Rough figures, taken from calculations and perturbed at random.

For the top of the highest hop in which the guest moves of Zn migration by the vacancy mechanism in Ga2O3 (C2/m, β-phase, on Ga's site, paired with a vacancy of Ga, charge -4) (remark: The guest and the vacancy have formal charges of one sign, so they may repel, and be kept together only by the definition), approximate DFT-r2SCAN yields 0.8 eV.
In the approximate PBE0 description of the scandium–scandium complex ($\mathrm{Sc_{Hf}}$–$\mathrm{Sc_{Hf}}$) in monoclinic hafnium dioxide (#14) (remark: the host may rearrange around Sc_Hf–Sc_Hf(+1)), the transition level above valence band (+1/0) is 0.97 eV.
The hole barrier from the lower sheet into the upper obtained with approximate r2SCAN+rVV10 with HSE06 band edges for SiH on GaSe (remark: this method failed a lab check: barrier for holes) is -0.72 eV.
For a system consisting of the hydrogen–hydrogen complex ($\mathrm{H_{i}}$–$\mathrm{H_{i}}$) in bixbyite yttrium(III) oxide, the approximate DFT-r2SCAN binding energy (positive if they attract) (H_i(+1) + H_i(+1) → H_i–H_i(+2)) is about -0.44 eV.
If approximate DFT-HSE06 is used for $\mathrm{v_{Zr}}$-mediated $\mathrm{Ge_{Zr}}$ diffusion in monoclinic zirconium oxide (charge state -4), the resulting top of the highest hop in which the guest moves is about 2.50 eV.
[approximate r2SCAN (VASP, unrelaxed, k points: 2)] The shift of the electron barrier for the Al-on-Ge defect in atomic layer 4 (site 3, next to 2 Ge and 2 Si atoms) of the Si$_{0.5}$Ge$_{0.5}$/amorphous Ti$_{0.50}$(Si,Ge)0.50 junction, sample 1 is about 0.8 eV.
Based on approximate DFT-HSE06, the segregation energy (from the interior of Si) for substitutional C on Ge or Si sites at the Si/Si$_{0.75}$Ge$_{0.25}$(001) heterointerface (incorporated dose: 1.66x10^14 at/cm2) (remark: the alloy is an ordered stand-in) is estimated at about -0.11 eV.
Entry for the oxygen–fluorine complex ($\mathrm{O_{i}}$–$\mathrm{F_{O}}$) in A-type lanthanum(III) oxide (remark: F_O–O_i(-1) has rearranged away from the named sites): approximate DFT-HSE06 binding energy (positive if they attract) (F_O(+1) + O_i(-2) → F_O–O_i(-1)) = 1.19 eV.
The approximate PBE0 binding energy (positive if they attract) (N_O(0) + Sr_La(-1) → N_O–Sr_La(-1)) for the strontium–nitrogen complex ($\mathrm{Sr_{La}}$–$\mathrm{N_{O}}$) in hexagonal lanthanum(III) oxide (#164) is 0.1 eV.
Evaluating the lowest energy found relative to the nearest pair (charge 0, 3.98 Å apart) for the niobium–chlorine complex ($\mathrm{Nb_{Mo}}$–$\mathrm{Cl_{S}}$) in molybdenite (molybdenum(IV) sulfide) (#194) with approximate DFT-r2SCAN gives 0.25 eV.
If approximate DFT-HSE06 is used for S in place of Ge or Si at the interface of Ge on Si(001) (1.69×10¹⁴ per cm²), the resulting segregation energy (from the interior of Si) is 0.02 eV.
Estimated segregation energy from the bulk for sample 1 of the contact of amorphous Zr$_{0.50}$Si$_{0.50}$ on silicon with Si replaced by B at plane 3, site 1 (4 Si neighbours) (approximate r2SCAN (VASP, relaxed)): about -0.3 eV.
Method: approximate DFT-r2SCAN; property: free energy of segregation to grain boundaries; structure: vanadium in Al at 850 K; value: -0.18 eV.
We consider the tantalum–nitrogen complex ($\mathrm{Ta_{Hf}}$–$\mathrm{N_{O}}$) in ordered Hf$_{0.5}$Zr$_{0.5}$O$_{2}$ (#7, atomically ordered alloy), for which the approximate DFT-r2SCAN transition level above valence band (-1/-2) is 4.5 eV.
Method: approximate DFT-r2SCAN; property: transition level above valence band (+1/0); structure: the vacancy–fluorine complex ($\mathrm{v_{Si}}$–$\mathrm{F_{O}}$) in zircon (ZrSiO$_{4}$) (remark: F_O–v_Si(+1) can rearrange into a lower defect; the host may rearrange around F_O–v_Si(+1); F_O–v_Si can rearrange into a lower defect); value: 1.4 eV.
